Estimates, from a fitted model

This thesis concerns Zn7Pt4, which has an ML-estimated volume per atom V₀ of 14.7 Å³.
For the model, In2I (space group Fm-3m, cubic) gets an ML-estimated atomic volume Ω of 36.4 Å^3.
Key facts about KLa2SbO6 (P2_1/c, monoclinic)
• ML-estimated volume per atom: 15.47 Å³
Similarly, the ML-estimated atomic volume of PrCoS3 (Pnma, orthorhombic) is 18.82 Å^3.
The ML-estimated atomic volume Ω of Mg4Si2PtRh is on the order of 17.10 Å³ per atom.
We take the ML-estimated volume per atom of CrPbNO4 (Pnma, orthorhombic) to be 14.01 Å³.
-- ML-estimated volume per atom V₀ of LiMg4As3 is 22 Å³
So the ML-estimated volume per atom of Mn4In13 is 22 Å³.